Crystal & Symmetry & Method & Density [g/cm³] \\
\hline
LiInC2O4 & No. 60 & ML-r²SCAN & 3.47 \\
Sc2AgAs (scandium silver arsenide) & No. 225 & ML-r²SCAN & 5.79 \\
Pd3Sn2Co2Ga2Sc2La5 & No. 216 & ML-r²SCAN & 7.17 \\
Ca11Sr3Te6P2S15 & No. 10 & ML-HSEsol & 3.47 \\
RbNaBa2Cl6 (rubidium sodium barium chloride) & No. 1 & ML-r²SCAN+rVV10 & 3.04 \\
Ra3Ba3RbCsF18 & No. 25 & ML-r²SCAN & 5.55 \\
Al2TiTaZr3Si2 & No. 12 & ML-r²SCAN & 6.33 \\
BaLaAgSe3 (barium lanthanum silver selenide) & No. 62 & ML-r²SCAN+rVV10 & 6.02 \\
HfScMn4 intermetallic & No. 12 & ML-r²SCAN & 7.52 \\
KPdAl intermetallic & No. 57 & ML-r²SCAN & 3.61 \\
CaSrSi (calcium strontium silicide) & No. 129 & ML-r²SCAN & 2.75 \\
Ba5MgCu4 intermetallic & No. 123 & ML-r²SCAN & 4.85 \\